Estimated by a model fitted to DFT

formula & functional & remark & work of separation W_sep [J/m^2] \\
\hline
Ti3AlN (110) [Pm-3m]/Ti8C5 (01-12) [R-3m] interface & ML-predicted r²SCAN+rVV10 & - & 3.93 \\
LiPb (10-11) [R-3m]/Ta (100) [Im-3m] interface & ML-predicted r²SCAN+rVV10 & - & 2.2 \\
Pb (111) [Fm-3m]/B6P (01-12) [R-3m] interface & ML-predicted r²SCAN+rVV10 & this method failed a lab check: work of separation & 1.59 \\
B13C2 (0001) [R-3m]/Pd3Sn (111) [Pm-3m] interface & ML-predicted r²SCAN+rVV10 & - & 3.41 \\